# Estimates from a network trained on simulations for materials that may not exist (not first-principles results)

According to ML-r2SCAN, Al3Fe6Au2C9 in P4/nmm has a −Re(ε)/Im(ε) at a wavelength of 633 nm of 0.0. At the ML-r2SCAN level, O$_5$Tm$_2$Zr in P2$_1$/c, No. 14 (remark: 4f levels left out) shows a predicted lowest direct bandgap of 4.6 eV.